Rough figures, taken from calculations and perturbed at random

Compound	Space group	System	Theory	Remark	Complex binding energy for F_O′ + O_i′′ → (F_O-O_i)′′′ (energy cost of separating the pair) [eV]
HfO2	Pca21	F on O's site next to interstitial O	approximate DFT-HSE06	the host may rearrange around F_O–O_i(-3)	1.38